Estimated by a model fitted to DFT

Calculations on P63/mmc CuAlO2(10-10) on P4/nmm LaCuOS(001) with estimated r2SCAN+rVV10 yield a work of separation W_sep of 0.7 J/m^2.

Calculations on a film of Li(110) on MoC(10−10) with estimated r2SCAN+rVV10 (remark: this method has passed no lab check, and failed one on pairs that react) yield a work of separation W_sep of 3 J/m^2.

With estimated r2SCAN+rVV10, we obtain for Cmcm YSi(010) on P63/m Si3N4(10-10) (remark: this method failed a lab check: work of separation) a work of separation W_sep of 2.5 J/m^2.

With estimated r2SCAN+rVV10, we obtain for a CsCl-type HoHg(111)/cubic TiIr3(111) stack a work of separation W_sep of 3.6 J/m^2.

Calculations on an orthorhombic IrGe(001)/cubic YPt3(100) stack with estimated r2SCAN+rVV10 yield a work of separation W_sep of 3.4 J/m^2.

Calculations on a hexagonal ScB2(0001)/CdSb-type ZnAs(010) stack with estimated r2SCAN+rVV10 (remark: this method failed a lab check: work of separation) yield a work of separation W_sep of 2.5 J/m^2.

Calculations on an orthorhombic FeB(210)/tetragonal CoPt(001) stack with estimated r2SCAN+rVV10 yield a work of separation W_sep of 4.4 J/m^2.

With estimated r2SCAN+rVV10, we obtain for Immm RbO(011) on R-3 ZnSnF6(01-12) a work of separation W_sep of 0.6 J/m^2.

With estimated r2SCAN+rVV10, we obtain for a half-Heusler YPtSb(110)/monoclinic LuTaO4(010) stack a work of separation W_sep of 0.7 J/m^2.

Calculations on a cubic SrMg(110)/hexagonal PdTe(10-10) stack with estimated r2SCAN+rVV10 yield a work of separation W_sep of 2 J/m^2.

With estimated r2SCAN+rVV10, we obtain for P63/mcm Zr5Si3(10-10) on P4/mmm CoPt(100) a work of separation W_sep of 4.7 J/m^2.

Calculations on a cubic Nb3Sn(110)/hexagonal Ta2AlC(0001) stack with estimated r2SCAN+rVV10 yield a work of separation W_sep of 4.6 J/m^2.

Calculations on Pm-3m MgPd(110) on Fm-3m TbAs(100) with estimated r2SCAN+rVV10 yield a work of separation W_sep of 1.5 J/m^2.

With estimated r2SCAN+rVV10, we obtain for a cubic HoTl(110)/hexagonal WC(11-20) stack a work of separation W_sep of 3.6 J/m^2.

Calculations on P63/mmc Ti2InN(0001) on P63/mmc NiSb(10-11) with estimated r2SCAN+rVV10 yield a work of separation W_sep of 3.7 J/m^2.

With estimated r2SCAN+rVV10, we obtain for a fcc Rh(110)/scheelite-type SrZnF4(001) stack (remark: this method failed a lab check: work of separation) a work of separation W_sep of 0.8 J/m^2.

With estimated r2SCAN+rVV10, we obtain for Fm-3m AgCl(100) on Fdd2 Ba3P4(110) a work of separation W_sep of 1.3 J/m^2.

With estimated r2SCAN+rVV10, we obtain for an α-V3S(110)/tetragonal MnF2(110) stack (remark: this method failed a lab check: work of separation) a work of separation W_sep of 1.5 J/m^2.

With estimated r2SCAN+rVV10, we obtain for a film of Al(001) on TeO2(101) (remark: this method failed a lab check: a work of adhesion's change between two substrates) a work of separation W_sep of 1.8 J/m^2.

Calculations on Rh(111) on KMgF3(110) (cubic perovskite structure) with estimated r2SCAN+rVV10 (remark: this method failed a lab check: a work of adhesion's change between two substrates) yield a work of separation W_sep of 0.5 J/m^2.

Calculations on P6/mmm YbSi2(10-11) on Pm-3m HoHg(110) with estimated r2SCAN+rVV10 yield a work of separation W_sep of 2 J/m^2.

Calculations on a cubic YSe(100)/cubic TiPtGe(100) stack with estimated r2SCAN+rVV10 (remark: this method failed a lab check: work of separation) yield a work of separation W_sep of 2.1 J/m^2.

With estimated r2SCAN+rVV10, we obtain for a D03 LaMg3(110)/tetragonal RbAlF4(001) stack (remark: this method failed a lab check: work of separation) a work of separation W_sep of 0.3 J/m^2.

Calculations on a trigonal Ni2In3(0001)/orthorhombic Sn2S3(101) stack with estimated r2SCAN+rVV10 (remark: this method failed a lab check: work of separation) yield a work of separation W_sep of 0.7 J/m^2.

With estimated r2SCAN+rVV10, we obtain for a bcc Mo(110)/perovskite GdGaO3(100) stack (remark: this method failed a lab check: work of separation) a work of separation W_sep of 2.2 J/m^2.

Calculations on a film of Ba(110) on α-cristobalite-type SiO2(101) with estimated r2SCAN+rVV10 (remark: this method failed a lab check: a work of adhesion's change between two substrates) yield a work of separation W_sep of 0.4 J/m^2.

Calculations on a TaN(10-11) [P-6m2]/orthorhombic NbB(010) stack with estimated r2SCAN+rVV10 yield a work of separation W_sep of 4 J/m^2.

Calculations on a tetragonal YSi2(001)/cubic ZrC(100) stack with estimated r2SCAN+rVV10 yield a work of separation W_sep of 2.3 J/m^2.

With estimated r2SCAN+rVV10, we obtain for an orthorhombic Cu2SnTe3(010)/orthorhombic PdGe(011) stack a work of separation W_sep of 1.1 J/m^2.

With estimated r2SCAN+rVV10, we obtain for Pm-3m ThRh3(111) on R-3 CaPdF6(01-12) (remark: this method failed a lab check: work of separation) a work of separation W_sep of 3.7 J/m^2.

With estimated r2SCAN+rVV10, we obtain for Cmcm TiSi2(010) on Cmcm La3TaO7(100) (remark: this method failed a lab check: work of separation) a work of separation W_sep of 1.6 J/m^2.

With estimated r2SCAN+rVV10, we obtain for Ag(001) on SrVO3(110) (cubic perovskite structure) (remark: this method has passed no lab check, and failed one on pairs that react) a work of separation W_sep of 0.8 J/m^2.